Estimated by a model fitted to DFT

surrogate HSE06 predicts that a C dopant on an O site complexed with a B dopant on a Hf site (CO–BHf) in HZO (Pc) (alloy with ordered site occupancy) has a binding energy of the complex (B_Hf^-1 + C_O^+4 → (B_Hf–C_O)^+3, positive if bound) of 4.14 eV.
estimated HSE06 gives C at an interstitial site complexed with an Y dopant on a Mo site (C_i–Y_Mo) in molybdenite (molybdenum disulfide) (P63/mmc) a binding energy of the complex (EF at the CBM, positive if bound) of 0.69 eV.
surrogate HSE06 gives the Si vacancy complexed with an As dopant on a Ge site (VSi–AsGe) in zinc-blende SiGe (alloy with ordered site occupancy) a binding energy of the complex (As_Ge^+1 + V_Si^-2 → (As_Ge–V_Si)^-1, positive if bound) of 1.46 eV.
ML-HSE06 predicts that Fe at an interstitial site complexed with a Zn dopant on a Ga site (Fe_i–Zn_Ga) in gallium arsenide has a binding energy of the complex (Zn_Ga^-1 + Fe_i^+1 + h⁺ → (Zn_Ga–Fe_i)^+1, positive if bound) of 0.5 eV.
ML-predicted HSE06 gives a Sc dopant on a Si site complexed with an Al dopant on a C site (ScSi–AlC) in 4H-silicon carbide a binding energy of the complex (Al_C^+2 + Sc_Si^0 + 2 h⁺ → (Al_C–Sc_Si)^+4, positive if bound) of 1.9 eV.
ML-predicted HSE06 gives a Te dopant on an O site complexed with a C dopant on an O site (TeO–CO) in sapphire (alumina) a binding energy of the complex (C_O^+2 + Te_O^0 → (C_O–Te_O)^+2, positive if bound) of 2.61 eV.
surrogate HSE06 predicts that Li at an interstitial site complexed with a Ge dopant on an Y site (Li_i–Ge_Y) in cubic yttrium oxide (Ia-3) has a binding energy of the complex (Ge_Y^+1 + Li_i^+1 → (Ge_Y–Li_i)^+2, positive if bound) of 0.28 eV.
ML-predicted HSE06 gives Mn at an interstitial site complexed with a Bi substitutional (Mn_i–Bi_Si) in silicon a binding energy of the complex (Bi_Si^+1 + Mn_i^+1 → (Bi_Si–Mn_i)^+2, positive if bound) of -0.16 eV.
ML-HSE06 gives a S dopant on an O site complexed with an Al dopant on a Mg site (SO–AlMg) in magnesium oxide a binding energy of the complex (Al_Mg^+1 + S_O^0 → (Al_Mg–S_O)^+1, positive if bound) of 0.26 eV.
estimated HSE06 gives Mo on Ga's site next to a vacancy of N in wurtzite GaN (P63mc) a binding energy of the complex (neutral pair from neutral constituents, positive if bound) of 1.94 eV.
ML-HSE06 predicts that an Y dopant on a Ga site complexed with a Ge dopant on a Ga site (YGa–GeGa) in β-gallium oxide (C2/m) has a binding energy of the complex (EF at midgap, positive if bound) of 0.05 eV.
ML-HSE06 gives Ni at an interstitial site complexed with a Sr dopant on a Ti site (Ni_i–Sr_Ti) in anatase titanium dioxide (I41/amd) a binding energy of the complex (Fermi level at the host's own trapped hole's level, positive if bound) of -0.28 eV.
ML-predicted HSE06 predicts that Na at an interstitial site complexed with a Ti dopant on a Zr site (Na_i–Ti_Zr) in monoclinic zirconia has a binding energy of the complex (neutral pair from neutral constituents, positive if bound) of 2.08 eV.
ML-predicted HSE06 predicts that a La dopant on a B site complexed with a Hf dopant on a B site (LaB–HfB) in cubic boron nitride has a binding energy of the complex (neutral pair from neutral constituents, positive if bound) of 0.75 eV.
surrogate HSE06 predicts that N at an interstitial site complexed with a Na dopant on a Si site (N_i–Na_Si) in quartz (silica) (P3221) has a binding energy of the complex (EF at the VBM, positive if bound) of 1.72 eV.
ML-HSE06 predicts that Mn at an interstitial site complexed with a Zn dopant on a Si site (Mn_i–Zn_Si) in β-silicon nitride (P63/m) has a binding energy of the complex (neutral pair from neutral constituents, positive if bound) of 5.96 eV.
estimated HSE06 predicts that N at an interstitial site complexed with a S substitutional (N_i–S_C) in diamond (carbon) has a binding energy of the complex (EF at midgap, positive if bound) of 3.43 eV.
ML-predicted HSE06 gives an Y dopant on an In site complexed with a C dopant on an In site (YIn–CIn) in bixbyite indium oxide a binding energy of the complex (C_In^+2 + Y_In^0 → (C_In–Y_In)^+2, positive if bound) of 0.52 eV.
surrogate HSE06 predicts that Fe at an interstitial site complexed with a Sn dopant on a Sc site (Fe_i–Sn_Sc) in bixbyite scandium oxide has a binding energy of the complex (Sn_Sc^+1 + Fe_i^+3 → (Sn_Sc–Fe_i)^+4, positive if bound) of -0.81 eV.
ML-estimated HSE06 predicts that Hf on Zn's site next to P on Zn's site in ZnTe (F-43m) has a binding energy of the complex (EF at midgap, positive if bound) of 0.74 eV.
estimated HSE06 gives Sb on La's site next to interstitial K in hexagonal La2O3 (P-3m1) a binding energy of the complex (Sb_La^+2 + K_i^+1 → (Sb_La–K_i)^+3, positive if bound) of 0.17 eV.
estimated HSE06 gives La on Si's site next to Mn on Si's site in HfSiO4 (I41/amd) a binding energy of the complex (La_Si^-1 + Mn_Si^+1 → (La_Si–Mn_Si)^0, positive if bound) of 0.74 eV.
ML-HSE06 gives Na on Zn's site next to interstitial Co in zinc-blende ZnS (F-43m) a binding energy of the complex (Na_Zn^-1 + Co_i^+2 → (Na_Zn–Co_i)^+1, positive if bound) of 1.19 eV.
ML-predicted HSE06 gives an Y dopant on a Ga site complexed with a Na dopant on a Zn site (YGa–NaZn) in IGZO (P2/m) (alloy with ordered site occupancy) a binding energy of the complex (Na_Zn^-1 + Y_Ga^0 → (Na_Zn–Y_Ga)^-1, positive if bound) of 0.04 eV.
ML-HSE06 gives a Hf dopant on a Sn site complexed with a Hf dopant on a Sn site (HfSn–HfSn) in α-tin monoxide (P4/nmm) a binding energy of the complex (EF at the CBM, positive if bound) of 0.11 eV.
estimated HSE06 predicts that F on O's site next to W on Al's site in rhombohedral LaAlO3 (R-3c) has a binding energy of the complex (F_O^+1 + W_Al^+2 → (F_O–W_Al)^+3, positive if bound) of -0.29 eV.
estimated HSE06 gives a N dopant on a Te site complexed with a C dopant on a Te site (NTe–CTe) in cadmium telluride a binding energy of the complex (neutral pair from neutral constituents, positive if bound) of 0.14 eV.
ML-HSE06 predicts that Cu at an interstitial site complexed with an Al dopant on a Sn site (Cu_i–Al_Sn) in tetragonal rutile tin dioxide has a binding energy of the complex (Al_Sn^0 + Cu_i^+2 → (Al_Sn–Cu_i)^+2, positive if bound) of 1.42 eV.
ML-predicted HSE06 gives N at an interstitial site complexed with F at an interstitial site (N_i–F_i) in CuAu-type InGaAs2 (alloy with ordered site occupancy) a binding energy of the complex (F_i^-1 + N_i^+1 → (F_i–N_i)^0, positive if bound) of 0.95 eV.
ML-predicted HSE06 predicts that Sc on Be's site next to Sr on Be's site in wurtzite BeO (P63mc) has a binding energy of the complex (Sc_Be^+1 + Sr_Be^0 → (Sc_Be–Sr_Be)^+1, positive if bound) of 0.24 eV.
estimated HSE06 gives Ca on Ga's site next to Ga on Sb's site in zinc-blende GaSb (F-43m) a binding energy of the complex (Ca_Ga^-1 + Ga_Sb^-1 → (Ca_Ga–Ga_Sb)^-2, positive if bound) of -0.06 eV.
surrogate HSE06 gives K at an interstitial site complexed with H at an interstitial site (K_i–H_i) in monoclinic hafnium oxide (P21/c) a binding energy of the complex (H_i^+1 + K_i^+1 → (H_i–K_i)^+2, positive if bound) of -0.07 eV.